Surrogate-model predictions

Within surrogate r²SCAN+rVV10, NbTe4(100)/NbSi2(10-10) is found to have a work of separation of 1.6 J/m2.
Within surrogate r²SCAN+rVV10, tetragonal GeO2(110)/Cu2O(110) is found to have a work of separation of 1.1 J/m2.
C2/m TiO(001) on P42/mnm RuO2(100) was studied in surrogate r²SCAN+rVV10, where its work of separation equals 5 J/m2.
Within surrogate r²SCAN+rVV10, cubic CuI(110)/CaB2O4(001) is found to have a work of separation of 0.3 J/m2.
Within surrogate r²SCAN+rVV10, PrPt2(111)/ScRh3(111) is found to have a work of separation of 3.8 J/m2.
CoSn2(100)/Tc(10-10) was studied in surrogate r²SCAN+rVV10, where its work of separation equals 2.8 J/m2.
Within surrogate r²SCAN+rVV10, W5Si3(100)/Mo2N(001) is found to have a work of separation of 2.8 J/m2.
Within surrogate r²SCAN+rVV10, TiN(001) bonded to LaGaO3(120) (remark: this method failed a lab check: a work of adhesion's change between two substrates) is found to have a work of separation of 1.2 J/m2.
Within surrogate r²SCAN+rVV10, ZrNi3(10-10)/NiS(11-20) is found to have a work of separation of 3 J/m2.
Sr3P4(010)/PbBrF(001) was studied in surrogate r²SCAN+rVV10, where its work of separation equals 0.4 J/m2.
Cr(110) bonded to β-gallia-type Ga2O3(100) was studied in surrogate r²SCAN+rVV10 (remark: this method failed a lab check: a work of adhesion's change between two substrates), where its work of separation equals 1.4 J/m2.
Within surrogate r²SCAN+rVV10, Cr(100)/ScSb(100) is found to have a work of separation of 2.4 J/m2.
Within surrogate r²SCAN+rVV10, LaSb(100)/LiF(100) (remark: this method failed a lab check: work of separation) is found to have a work of separation of 0.3 J/m2.
TaVO5(010)/NaYS2(0001) was studied in surrogate r²SCAN+rVV10, where its work of separation equals 0.6 J/m2.
Within surrogate r²SCAN+rVV10, SrMg(110)/LaCd(100) is found to have a work of separation of 1.3 J/m2.
MgGeP2(110)/ε-GaSe(0001) was studied in surrogate r²SCAN+rVV10, where its work of separation equals 0.2 J/m2.
Ni(111) on VSi2(11−21) (C40 structure) was studied in surrogate r²SCAN+rVV10 (remark: this method has passed no lab check, and failed one on pairs that react), where its work of separation equals 4.8 J/m2.
YIr2(111)/Na2S(111) was studied in surrogate r²SCAN+rVV10 (remark: this method failed a lab check: work of separation), where its work of separation equals 1.3 J/m2.
Within surrogate r²SCAN+rVV10, Pnma ZrPtGe(001) on R-3m Ba2PCl(0001) (remark: this method failed a lab check: work of separation) is found to have a work of separation of 0.8 J/m2.
PdAs2(110)/Ta2N(10-10) was studied in surrogate r²SCAN+rVV10, where its work of separation equals 2.7 J/m2.
CrSb(0001)/monoclinic MoTe2(001) was studied in surrogate r²SCAN+rVV10, where its work of separation equals 1 J/m2.
cubic C(100)/Ba2OTe(001) was studied in surrogate r²SCAN+rVV10, where its work of separation equals 0.6 J/m2.
Fm-3m Cu(100) on I4/mmm Na4OI2(001) was studied in surrogate r²SCAN+rVV10 (remark: this method failed a lab check: work of separation), where its work of separation equals 0.5 J/m2.
Ba(110) bonded to Ti-terminated Ti2GaC(0001) was studied in surrogate r²SCAN+rVV10 (remark: this method has passed no lab check, and failed one on pairs that react), where its work of separation equals 1.8 J/m2.